{"formula": "InN5Si3", "sg": "Imm2", "xc": "ML-r2SCAN", "static relative permittivity": 10.0}
{"formula": "CuSiO3 (copper metasilicate)", "sg": "Pnma", "xc": "ML-r2SCAN", "static relative permittivity": 6.9}
{"formula": "EuLi2S4Sn", "sg": "I-42m", "xc": "ML-r2SCAN and HSE06", "static relative permittivity": 10.3}
{"formula": "As2K2S6Sn", "sg": "P-3", "xc": "ML-r2SCAN and r2SCAN+rVV10", "static relative permittivity": 10.2}
{"formula": "AsCa2O7Ta", "sg": "P-31m", "xc": "ML-r2SCAN", "static relative permittivity": 16.8}
{"formula": "La3BiSn4O14", "sg": "R-3m", "xc": "ML-r2SCAN+U and HSE06", "static relative permittivity": 24.8}
{"formula": "F2MgO6SeTe", "sg": "P-3", "xc": "ML-r2SCAN and r2SCAN+rVV10", "static relative permittivity": 6.32}
{"formula": "Bi3O8Si3", "sg": "P-1", "xc": "ML-r2SCAN+U and HSE06", "static relative permittivity": 14.2}
{"formula": "Br2La4O4Se", "sg": "Amm2", "xc": "ML-r2SCAN", "static relative permittivity": 17.0}
{"formula": "NiO7P2Ra", "sg": "I-4", "xc": "ML-r2SCAN+U and HSE06", "static relative permittivity": 8.2}
{"formula": "TlAgSrAs2S5", "sg": "P-1", "xc": "ML-r2SCANh", "static relative permittivity": 14.9}
{"formula": "CrLiO4Rb", "sg": "P6_3", "xc": "ML-r2SCAN", "static relative permittivity": 5.96}
{"formula": "FGeLi3O3", "sg": "R-3c", "xc": "ML-r2SCAN", "static relative permittivity": 6.31}
{"formula": "Cu2SiTe2Se", "sg": "P-1", "xc": "ML-r2SCAN+rVV10 and PBEsol", "static relative permittivity": 14.9}
{"formula": "ordered Zn0.8Mg0.2S", "sg": "Cm", "xc": "ML-r2SCAN and PBEsol+U", "static relative permittivity": 8.5}
{"formula": "KBaSrTb2AgTe6", "sg": "P-1", "xc": "ML-r2SCAN and r2SCAN+rVV10", "static relative permittivity": 13.5}